Surrogate-model predictions

1. film of TaN(100) (Fm3̄m) on LiOH(001) (P4/nmm): ML-predicted r2SCAN+rVV10 (remark: this method failed a lab check: work of separation) work of separation 0.7 J/m²
2. film of IrSi(011) (Pnma) on Ge₂ON₂(110) (Cmc2₁): ML-predicted r2SCAN+rVV10 (remark: this method failed a lab check: work of separation) work of separation 2.5 J/m²
3. film of Co₂B(101) (I4/mcm) on PtGe₂(101) (Pnnm): ML-predicted r2SCAN+rVV10 work of separation 2.9 J/m²
4. film of Cu(100) (Fm3̄m) on InNbO₄(110) (P2/c): ML-predicted r2SCAN+rVV10 (remark: this method failed a lab check: work of separation) work of separation 1.4 J/m²